Machine-learning estimates, not calculations

At the ML-r²SCAN+rVV10 level, hexagonal VB₂(10-11) on a bcc Cr(111) substrate shows a work of separation (WoS) of 3.8 J/m².
At the ML-r²SCAN+rVV10 level, I4/mmm NbPd3(112) on Ima2 Ca2Ga2O5(010) (remark: this method failed a lab check: work of separation) shows a work of separation (WoS) of 2.31 J/m².
According to ML-r²SCAN+rVV10, tetragonal BaTiO₃(100) on a cubic Rb₂S(111) substrate has a work of separation (WoS) of 0.49 J/m².
At the ML-r²SCAN+rVV10 level, hexagonal MoN(11-20) on a hexagonal AgCoO₂(0001) substrate (remark: this method failed a lab check: work of separation) shows a work of separation (WoS) of 2.51 J/m².
According to ML-r²SCAN+rVV10, tetragonal HfH₂(112) on a cubic LuMg(100) substrate has a work of separation (WoS) of 2.21 J/m².
At the ML-r²SCAN+rVV10 level, cubic GaSb(110) on a rhombohedral RbLaS₂(0001) substrate shows a work of separation (WoS) of 0.19 J/m².
According to ML-r²SCAN+rVV10, Al(001) on TiSi(210) (FeB structure) (remark: this method has passed no lab check, and failed one on pairs that react) has an interfacial cleavage energy of 2.16 J/m².
At the ML-r²SCAN+rVV10 level, cubic RuAl(100) on a hexagonal Ho(10-11) substrate shows a work of separation (WoS) of 4.69 J/m².
At the ML-r²SCAN+rVV10 level, orthorhombic CuTe(001) on an orthorhombic AgCu₂PS₄(010) substrate (remark: this method failed a lab check: work of separation) shows a work of separation (WoS) of 0.33 J/m².
At the ML-r²SCAN+rVV10 level, trigonal Ge₂As₂Te₅(0001) on an orthorhombic V₂MoO₈(010) substrate shows a work of separation (WoS) of 0.42 J/m².
At the ML-r²SCAN+rVV10 level, C15 ZrW₂(100) on a monoclinic LaTaO₄(100) substrate (remark: this method failed a lab check: work of separation) shows a work of separation (WoS) of 1.59 J/m².
According to ML-r²SCAN+rVV10, tetragonal ZnSnAs₂(110) on a cubic BaTe(100) substrate has a work of separation (WoS) of 0.42 J/m².
At the ML-r²SCAN+rVV10 level, I4/mcm Ni2B(101) on Pmmn Cu3Al(100) shows a work of separation (WoS) of 3.66 J/m².
At the ML-r²SCAN+rVV10 level, Ca(001)/Sc₂Si₂O₇(110) (thortveitite type) (remark: this method failed a lab check: a work of adhesion's change between two substrates) shows an interfacial cleavage energy of 0.97 J/m².
According to ML-r²SCAN+rVV10, orthorhombic Y₃Ge₅(010) on a fcc Pd(100) substrate has a work of separation (WoS) of 3.52 J/m².
At the ML-r²SCAN+rVV10 level, Nb(110)/CaO(001) (rock salt type) (remark: this method failed a lab check: a work of adhesion's change between two substrates) shows an interfacial cleavage energy of 1.13 J/m².
According to ML-r²SCAN+rVV10, oP₁₀-CrB₄(101) on a tetragonal ZrO₂(001) substrate (remark: this method failed a lab check: work of separation) has a work of separation (WoS) of 1.45 J/m².
According to ML-r²SCAN+rVV10, CsCl-type PrHg(111) on a cubic Ca(100) substrate has a work of separation (WoS) of 1.36 J/m².
At the ML-r²SCAN+rVV10 level, Pm-3m ZrRh3(110) on P21/c LaTaO4(100) (remark: this method failed a lab check: work of separation) shows a work of separation (WoS) of 2 J/m².
At the ML-r²SCAN+rVV10 level, orthorhombic KCuO₂(010) on a trigonal HfSe₂(0001) substrate shows a work of separation (WoS) of 0.26 J/m².
At the ML-r²SCAN+rVV10 level, β-WP₂(010) on a cubic LaNi₂(100) substrate shows a work of separation (WoS) of 3.21 J/m².
According to ML-r²SCAN+rVV10, cubic ZnSe(100) on an orthorhombic LaYO₃(100) substrate has a work of separation (WoS) of 0.86 J/m².
At the ML-r²SCAN+rVV10 level, Fm-3m Al(100) on Fm-3m BaSe(100) (remark: this method failed a lab check: work of separation) shows a work of separation (WoS) of 0.51 J/m².
At the ML-r²SCAN+rVV10 level, Pm-3m Cu3Au(100) on Cmcm SrSn(001) shows a work of separation (WoS) of 1.87 J/m².
At the ML-r²SCAN+rVV10 level, orthorhombic CoB(001) on a rhombohedral RbTmO₂(0001) substrate (remark: this method failed a lab check: work of separation) shows a work of separation (WoS) of 0.53 J/m².
According to ML-r²SCAN+rVV10, monoclinic Ga₄GeO₈(001) on an orthorhombic CaCl₂(010) substrate has a work of separation (WoS) of 0.66 J/m².
According to ML-r²SCAN+rVV10, orthorhombic Mo₂C(010) on a L12 VIr₃(111) substrate has a work of separation (WoS) of 5.15 J/m².
According to ML-r²SCAN+rVV10, hexagonal Ta₂GaC(0001) on a L12 ScRh₃(110) substrate has a work of separation (WoS) of 5.74 J/m².
At the ML-r²SCAN+rVV10 level, hexagonal Hf(10-11) on a cubic FeRh(100) substrate shows a work of separation (WoS) of 4.41 J/m².
According to ML-r²SCAN+rVV10, P21/m ZrTe3(10-1) on P213 RhSi(110) has a work of separation (WoS) of 1.09 J/m².
At the ML-r²SCAN+rVV10 level, I4/mmm VNi3(001) on I41/a ZrGeO4(001) (remark: this method failed a lab check: work of separation) shows a work of separation (WoS) of 2.78 J/m².
At the ML-r²SCAN+rVV10 level, zinc-blende ZnTe(111)B on a trigonal TiS₂(0001) substrate shows a work of separation (WoS) of 0.31 J/m².